Compound & Space group & Method & Result \\
\hline
hexagonal SrMg$_{2}$Cu$_{9}$ & No. 194 & ML-DFT (r2SCAN) & colour CIELAB (L*) 86.7 \\
Ca2Ni3Zn & P63/mmc & ML-DFT (r2SCAN) & unscreened plasma energy of free electrons 3.41 eV \\